Learned estimates of DFT results for possibly hypothetical materials (not first-principles results).

Mn2Tl3As2 (space group I4/mmm, No. 139) by ML-r²SCAN, quasi-harmonic to first order → α_V/3 at room temperature (r2SCAN) 24 ×10⁻⁶ K⁻¹
Rb2MgSiSe4 (space group C2/c), temperature: 300 by ML-r²SCAN+rVV10 → average lattice thermal conductivity κ_L at room temperature without isotope scattering (Boltzmann transport equation, r2SCAN) 0.4 W/(m K)
CoY gate on HfSiO4 by ML-r2SCAN meta-GGA (remark: a learned potential made the glass; this method failed a lab check) → effective work function 3.7 eV
potassium indium double tungstate (space group Pbcn, No. 60) by ML-r2SCAN meta-GGA (remark: without LO-TO splitting) → highest phonon wavenumber at q = 0 (without LO–TO splitting) 992 cm^-1
Y(SeO3)I (space group Pnma), (001) surface, from the bulk band edges by ML-r2SCAN meta-GGA → ionization potential (IP) 7.0 eV
(001)-oriented Sc4MnAl3 surface (space group Pmmm, No. 47) by ML-r²SCAN+rVV10 → surface energy per unit area 1.6 J/m^2
(31-2)-oriented Y4Mo2Ga3C3 surface (space group C2/c, No. 15) by an ML model of the study of adsorption in HSE06 (starting from r²SCAN's structures) → S adsorption energy (HSE06) -3.0 eV
amorphous SiO2/HfO2 with an oxide layer of 50% Al and 50% Hg by ML-r2SCAN meta-GGA (remark: a learned potential made the glass; this method failed a lab check; the HfO2 is largely crystalline) → change in threshold voltage -0.46 V